A fitted model's guesses for materials that may not exist (not simulated directly).

Compound; Symmetry; Theory; Electronic contribution to the dielectric constant
BaSr3Eu2V2O12; Cmc21; ML-HSE; 3.73